Estimates, from a fitted model

AgPPtSe2: ML-estimated direct gap = 1.26 eV

GeS0.48Se0.52: ML-estimated direct gap = 0.95 eV